Formula & Functional & Remark & E_c − E_F at the interface [eV] \\
\hline
Bi(01-12) (R-3m) contact on Sb2Te3(0001) (R-3m) & ML-r2SCAN+rVV10 with HSE06 band edges & this method failed a lab check & -0.29 \\
P-31c Ti6O(0001) on P63/mmc BSb(0001), fit 2 & ML-r2SCAN+rVV10 with HSE06 band edges & this method failed a lab check & 0.61 \\
I4/mmm MoSi2(001) on Fm-3m BaO(100) & ML-r2SCAN+rVV10 with HSE06 band edges & this method failed a lab check & 0.95 \\
P63/mmc PtSb(10-11) on P42/mnm SnO2(101) & ML-r2SCAN+rVV10 with HSE06 band edges & this method failed a lab check & 0.15 \\
LaS(100) (Fm-3m) contact on AgAlS2(101) (I-42d) & ML-r2SCAN+rVV10 with HSE06 band edges & this method failed a lab check & 0.81 \\
Fm-3m NiSi2(111) on Cmcm SnSe(010) & ML-r2SCAN+rVV10 with HSE06 band edges & this method failed a lab check & 0.14 \\
ScS(100) (Fm-3m) contact on GeSe(100) (Pnma) & ML-r2SCAN+rVV10 with HSE06 band edges & this method failed a lab check & 0.15 \\
YIr2(111) (Fd-3m) contact on Zr3N4(100) (Pnma) & ML-r2SCAN+rVV10 with HSE06 band edges & this method failed a lab check & 0.26 \\
I4/mmm Hf3Te2(001) on P212121 Ag2SiO3(001) & ML-r2SCAN+rVV10 with HSE06 band edges & this method failed a lab check & 0.70 \\
Ta(110) (Im-3m) contact on SnO2(101) (P42/mnm) & ML-r2SCAN+rVV10 with HSE06 band edges & this method failed a lab check & -0.32 \\
TaSi2(10-10) (P6422) contact on ScPtSb(110) (F-43m), lattice match 2 & ML-r2SCAN+rVV10 with HSE06 band edges & this method failed a lab check & 0.83 \\
P6/mmm TaB2(10-11) on F-43m YNiBi(110) & ML-r2SCAN+rVV10 with HSE06 band edges & this method failed a lab check & 0.10 \\
LaRu2(111) (Fd-3m) contact on BaSe(100) (Fm-3m) & ML-r2SCAN+rVV10 with HSE06 band edges & this method failed a lab check & 0.29 \\
Na(110) (Im-3m) contact on Bi12SiO20(110) (I23) & ML-r2SCAN+rVV10 with HSE06 band edges & this method failed a lab check & 0.52 \\
Sr3SnO(110) (Pm-3m) contact on ZnSe(110) (F-43m) & ML-r2SCAN+rVV10 with HSE06 band edges & this method failed a lab check & 0.34 \\
I41md TaAs(001) on I-42d SiO2(101) & ML-r2SCAN+rVV10 with HSE06 band edges & this method failed a lab check & 2.80 \\
Pd5B2(100) (C2/c) contact on BiFeO3(11-20) (R3c) & ML-r2SCAN+rVV10 with HSE06 band edges & this method failed a lab check & 1.17 \\
Ba2Nb5O9(001) (P4/mmm) contact on BiScO3(010) (Cc) & ML-r2SCAN+rVV10 with HSE06 band edges & this method failed a lab check & 0.43 \\
Rh(110) (Fm-3m) contact on GeAsSe(001) (Pnna) & ML-r2SCAN+rVV10 with HSE06 band edges & this method failed a lab check & 1.25 \\
Bi3Se4(0001) (R-3m) contact on LaGaO3(100) (Pm-3m) & ML-r2SCAN+rVV10 with HSE06 band edges & this method failed a lab check & 2.61 \\
HoHg(100) (Pm-3m) contact on AgGaS2(110) (I-42d) & ML-r2SCAN+rVV10 with HSE06 band edges & this method failed a lab check; 4f levels left out & 0.37 \\
FePd(101) (P4/mmm) contact on SrBi2Ta2O9(100) (Cmc21) & ML-r2SCAN+rVV10 with HSE06 band edges & this method failed a lab check & 0.89 \\
Cmcm CaAg(001) on I41/a SrWO4(101) & ML-r2SCAN+rVV10 with HSE06 band edges & this method failed a lab check & 0.63 \\
Ni3S2(10-11) (R32) contact on Ca2Ge(011) (Pnma), lattice match 2 & ML-r2SCAN+rVV10 with HSE06 band edges & this method failed a lab check & 0.76 \\